Surrogate-model predictions for possibly hypothetical materials

ML-r2SCAN run on Sc3Mo2Au (P4/mmm) finished: predicted band gap Eg = 0.00 eV